Neural-network predictions for known or invented materials.

Q: What does ML-DFT-r2SCAN give for BaNi2AsP (I4mm)?
A: The highest plasma frequency is 5.30 eV.

Q: What does ML-DFT-r2SCAN give for As₅GaAl₂ (Immm)?
A: The highest plasma frequency is 5.00 eV.

Task: estimate the ML-DFT-r2SCAN result for MgAl₄Si₃ (Pm).
Answer: highest plasma frequency 6.05 eV

Q: What does ML-DFT-r2SCAN give for Pd₂LaSiC (Cmcm)?
A: The highest plasma frequency is 4.24 eV.